A fitted model's guesses for materials that may not exist.

ML-r2SCAN+rVV10 with HSE06 band edges run on Pd(100)/1L-ZrS3 contact (remark: this method failed a lab check) finished: n-type Schottky barrier height = 0.46 eV
ML-r2SCAN+rVV10 with HSE06 band edges run on Re(0001)/1L-PdS2 contact (remark: this method failed a lab check) finished: n-type Schottky barrier height = 0.92 eV
ML-r2SCAN+rVV10 with HSE06 band edges run on monolayer WS2 on Ru(10-10) (remark: this method failed a lab check) finished: n-type Schottky barrier height = 0.87 eV
ML-r2SCAN+rVV10 with HSE06 band edges run on Ga(010)/1L-ZrSe2 contact (remark: this method failed a lab check) finished: n-type Schottky barrier height = 0.27 eV
ML-r2SCAN+rVV10 with HSE06 band edges run on Cu3Au(111)/1L-WSSe (Se side down) contact (remark: this method failed a lab check) finished: n-type Schottky barrier height = 0.91 eV
ML-r2SCAN+rVV10 with HSE06 band edges run on ZrN(100)/1L-PtTe2 contact (remark: this method failed a lab check) finished: n-type Schottky barrier height = 0.60 eV
ML-r2SCAN+rVV10 with HSE06 band edges run on Fe(110)/1L-PdS2 contact (remark: this method failed a lab check) finished: n-type Schottky barrier height = 0.92 eV
ML-r2SCAN+rVV10 with HSE06 band edges run on Tl(0001)/1L-PtSe2 contact (remark: this method failed a lab check) finished: n-type Schottky barrier height = 0.59 eV
ML-r2SCAN+rVV10 with HSE06 band edges run on RhTe2/1L-TiS3 contact (remark: this method failed a lab check) finished: n-type Schottky barrier height = 0.52 eV
ML-r2SCAN+rVV10 with HSE06 band edges run on NbS2/1L-WS2 contact (remark: this method failed a lab check) finished: n-type Schottky barrier height = 1.98 eV
ML-r2SCAN+rVV10 with HSE06 band edges run on Nb2CS2/1L-GeS contact (remark: this method failed a lab check) finished: n-type Schottky barrier height = 2.15 eV
ML-r2SCAN+rVV10 with HSE06 band edges run on monolayer WSe2 on Rh(110) (remark: this method failed a lab check) finished: n-type Schottky barrier height = 0.92 eV